Estimated by a model fitted to DFT

Crystal, Functional, Remark, Work of separation [J/m^2]
orthorhombic YSi (010) on top of hexagonal LiPd (10-10), ML-estimated r2SCAN+rVV10, -, 3.1
monoclinic TiS3 (001) on top of orthorhombic Zn2SnO4 (100) [spinel (110)], ML-estimated r2SCAN+rVV10, -, 0.5
hexagonal Pr (0001) on top of cubic CoSi (111), ML-estimated r2SCAN+rVV10, -, 3.8
orthorhombic CoB (210) on top of tetragonal ZrSiS (001), ML-estimated r2SCAN+rVV10, -, 1.1
hexagonal PtSb (10-10) on top of hexagonal AuSn (10-10), ML-estimated r2SCAN+rVV10, -, 1.7
Fm-3m TbTe(100) on Pm-3m TmAu(100), ML-estimated r2SCAN+rVV10, -, 1.5
monoclinic Co2Al9 (001) on top of WC-type MoP (10-10), ML-estimated r2SCAN+rVV10, -, 2.8
cubic HfB12 (100) on top of tetragonal Ba3SiO5 (001), ML-estimated r2SCAN+rVV10, this method failed a lab check: work of separation, 1.8
cubic SrHg (100) on top of trigonal Ta2C (01-11), ML-estimated r2SCAN+rVV10, -, 1.9
TiN(001) on VC(001) (rock salt structure), ML-estimated r2SCAN+rVV10, "this method has passed no lab check, and failed one on pairs that react", 1.5
cubic YNiBi (110) on top of rhombohedral CsICl2 (01-12), ML-estimated r2SCAN+rVV10, -, 1.6
cubic Mo3Ga (100) on top of monoclinic NdS2 (100), ML-estimated r2SCAN+rVV10, this method failed a lab check: work of separation, 2
hexagonal Pt2Si3 (0001) on top of 1:2 ordered perovskite Ba3MgNb2O9 (11-20), ML-estimated r2SCAN+rVV10, this method failed a lab check: work of separation, 1.3
Pnma SnSe(100) on P3121 Te(10-10), ML-estimated r2SCAN+rVV10, -, 0.4
cubic ZrC (100) on top of tetragonal LaOBr (001), ML-estimated r2SCAN+rVV10, this method failed a lab check: work of separation, 0.4
Im-3m K(110) on Pm-3n Nb3Ge(110), ML-estimated r2SCAN+rVV10, -, 1.2
hexagonal Zr (10-10) on top of hexagonal ScB2 (11-20), ML-estimated r2SCAN+rVV10, -, 4.2
fcc Pt (100) on top of hexagonal Zr5Si3 (0001), ML-estimated r2SCAN+rVV10, -, 5.8
orthorhombic PtGe (001) on top of fcc Au (110), ML-estimated r2SCAN+rVV10, -, 2.2
orthorhombic CaTi2O4 (010) on top of cubic VH2 (110), ML-estimated r2SCAN+rVV10, -, 2.4
tetragonal Sr2Nb5O9 (001) on top of tetragonal HfH2 (101), ML-estimated r2SCAN+rVV10, -, 1.7
Fm-3m CaS(100) on I-4 ZnGa2Se4(100), ML-estimated r2SCAN+rVV10, -, 0.3
δ-Ni2Si (100) on top of orthorhombic LiC (011), ML-estimated r2SCAN+rVV10, this method failed a lab check: work of separation, 2.7
tetragonal TiGa3 (001) on top of cubic LaNi2 (100), ML-estimated r2SCAN+rVV10, -, 3.1
cubic Yb (100) on top of orthorhombic MgGeN2 (010), ML-estimated r2SCAN+rVV10, this method failed a lab check: work of separation, 2.2
monoclinic TaSb2 (001) on top of hexagonal Ti3Se4 (10-10), ML-estimated r2SCAN+rVV10, -, 2.3
rhombohedral RbLaSe2 (0001) on top of rhombohedral MnTiO3 (0001), ML-estimated r2SCAN+rVV10, -, 0.5
tetragonal ZrAl3 (001) on top of cubic Ba2MgWO6 (100), ML-estimated r2SCAN+rVV10, this method failed a lab check: work of separation, 2.3
trigonal AgScSe2 (10-10) on top of cubic GaAs (111)B, ML-estimated r2SCAN+rVV10, -, 0.6
P63/mmc Ru(10-11) on P63/mmc Os(0001), ML-estimated r2SCAN+rVV10, -, 6.3
R-3c FeBO3(10-11) on P63/mmc BaNiO3(11-20), ML-estimated r2SCAN+rVV10, -, 1.2
orthorhombic Ag5SbS4 (010) on top of SiO2 (100) (P4_32_12), ML-estimated r2SCAN+rVV10, -, 2